ordered Ba0.5Ca0.5Ga (010) surface (space group Cmcm, #63)
functional: ML-r2SCAN+rVV10
surface energy γ: 0.41 J m⁻²

NaTmS2(10-14) (R-3m)/cesium dichloroiodide (12-32) (R-3m) junction, fit 2
functional: ML-r2SCAN+rVV10
remark: this method failed a lab check
interfacial work of separation: 0.32 J m⁻²

a-Si21As8S71
functional: an ML model of a learned potential
density: 1.89 g/cc

ZrPt3/zinc oxide (10-10) Schottky contact
functional: ML-DFT-r2SCAN
energy per unit interface area: 0.54 J m⁻²

TaV2/germanium(001) Schottky contact
functional: ML-DFT-r2SCAN
energy per unit interface area: 0.37 J m⁻²

Dy4MnAl8In3Sb15 (space group P1, #1)
functional: ML-r2SCAN+rVV10
remark: 4f levels left out
predicted E_g: 0.00 eV

ordered Zr0.5Ti0.5NpSi0.5Ge0.5 (space group C2/m, #12)
functional: ML-DFT-r2SCAN
bulk modulus B: 90 GPa

Sr6PdAl2 (space group Pnnm, #58)
functional: ML-DFT-r2SCAN
formation energy: -0.23 eV per atom

Sc3NiGa3 (space group C2/m, #12), Ni–Ga exchange defect, charge: 0
functional: ML-DFT-r2SCAN
close anti-site pair energy: 0.72 eV

titanium nitride (001) coating on lithium gallate (100)
functional: ML-r2SCAN+rVV10 with HSE06 band edges
n-type Schottky barrier: 1.07 eV

RbCu3O2 (space group I-42d)
functional: ML-DFT-r2SCAN
predicted E_g: 1.55 eV

a-Sb27Ge27Si46
functional: ML-DFT-HSE06
remark: a learned potential made the glass
predicted bandgap without tail states: 1.60 eV